These calculated values have been blurred a little, so none is exact.

When Ta migration by the interstitial mechanism in ZnS (F-43m, zinc-blende, charge +4, unpaired electrons: 1) (remark: In r2SCAN a form with the displaced host atom further from the guest, or the host further rearranged, lies up to 0.2 eV below the lowest compact form) is treated with approximate HSE06, the E_mig for 3D diffusion is 1.0 eV.
For diffusion of the S_O-V_O complex in monoclinic Ga2O3 (C2/m, β-phase, net charge 0), we find the approximate r²SCAN upper limit of the migration energy within the (0 0 1) plane to be 4.60 eV.
Based on approximate HSE06, the E_bind for Fermi energy at the conduction band edge (positive = bound) for Si on Sb's site next to a vacancy of Sb in zinc-blende GaSb (F-43m) (remark: Si_Sb–v_Sb(-2) can rearrange into a lower defect; the host may rearrange around Si_Sb–v_Sb(-2); Si_Sb–v_Sb can rearrange into a lower defect; v_Sb(-1) can rearrange into a lower defect; v_Sb can rearrange into a lower defect) is estimated at -0.20 eV.
The approximate r2SCAN+rVV10 with HSE06 band edges value of the conduction band offset Ec(top layer) − Ec(bottom layer) for monolayer MoxW1−xSe2 (x = 0.25) stacked on monolayer HfS2 is about 1.0 eV.
For the migration energy along [0 0 1] of P interstitial migration in orthorhombic HfO2 (Pca2_1, polar orthorhombic, net charge +5), approximate r²SCAN yields about 1.66 eV.
The approximate HSE06 value of the change in the band discontinuities (GaAs minus germanium) for GaAs on Ge(001) with S incorporated on Ge sites at the interface (1.55×10¹⁴ atoms/cm²) is 0.5 eV.
For the junction between the Al0.25Ga0.75As layer and the underlying (001)-oriented GaAs, the valence band offset Ev(Al0.25Ga0.75As) − Ev(GaAs) at the approximate HSE06 level of theory is -0.39 eV.
For the metastable (+1/0) charge transition level above the VBM for Al_Zn–V_Se in ZnSe (remark: the host may rearrange around Al_Zn–v_Se(0)), the approximate HSE06 value is about 2.3 eV.
Approximate r²SCAN puts the work of adhesion Wad for rigid separation for crystalline Ag/HfO2, interfacial oxygen 7 nm⁻² (remark: a learned potential made the glass) at 3.07 J m-2.
Evaluating the E_mig for 3D diffusion for Bi migration by the vacancy mechanism in SiC (F-43m, 3C, on Si's site, paired with a vacancy of Si, charge -1, unpaired electrons: 2) (remark: The final single points moved r2SCAN's barrier by +0.19 eV, so it depends on the k-points, or on which electronic state a run finds; At the lowest form or the saddle a carrier is only weakly bound, and spreads over much of the supercell; In HSE06 the form with 0 unpaired electrons is 0.09 eV lower, and its own barrier is 4.93 eV) with approximate r²SCAN gives about 4.7 eV.
The approximate r2SCAN+rVV10 with HSE06 band edges result for the conduction band offset Ec(top layer) − Ec(bottom layer) of monolayer InSe stacked on monolayer WTeS is about 0.4 eV.
With approximate HSE06, the E_bind for (Hf_Al-N_O) (q = +1) from Hf_Al (q = +1) + N_O (q = 0) (positive = bound) for Hf_Al–N_O in θ-Al2O3 (C2/m) is about -0.52 eV.
Within approximate r2SCAN+rVV10 with HSE06 band edges, the valence band offset Ev(bottom layer) − Ev(top layer) for monolayer GeI2 stacked on monolayer PtSe2 (remark: this method failed a lab check: barrier for holes) comes to about 0.29 eV.
As for substitutional O on the As site at the In0.25Ga0.75As/GaAs(001) interface (1.56×10¹⁴ atoms/cm²), the energy with respect to the main interfacial site when replacing arsenic in the first atomic layer of In0.25Ga0.75As with approximate HSE06 comes out at about 0.09 eV.
Density functional theory with approximate r²SCAN puts the segregation energy per defect for the second form of the Σ = 5 (210) CSL boundary in copper with C inserted at interstitial position 2 and O in place of Cu at the roomy position at -1.0 eV.
